Surrogate-model predictions

Compound	Symmetry	System	Theory	Migration barrier [eV]
diamond-cubic germanium	Fd-3m, cubic	interstitial iron diffusion, +2 charge state	surrogate HSE06	0.52
zinc-blende gallium(III) antimonide	F-43m, cubic	diffusion of gallium-site germanium via gallium vacancies, -1 charge state	ML-estimated r2SCAN	1.61
cuprite dicopper oxide	Pn-3m, cubic	interstitial tantalum diffusion, +2 charge state	estimated HSE06	1.07
tetragonal zirconium oxide	P42/nmc, tetragonal	diffusion of oxygen-site selenium via oxygen vacancies, +2 charge state	ML-r2SCAN	2